Estimates for ideal, clean interfaces

FeCo(110)/tetragonal YSi₂(001) interface; ML-predicted r2SCAN+rVV10; separation work 3.5 J m-2
Ni₃C(11-23)/RuAl(100) interface; ML-predicted r2SCAN+rVV10; separation work 4.8 J m-2
LaInO₃(110)/MgBr₂(0001) interface; ML-predicted r2SCAN+rVV10; separation work 0.3 J m-2
Fm-3m ThGe(100) on Pm-3m LaMg(110); ML-predicted r2SCAN+rVV10; separation work 1.7 J m-2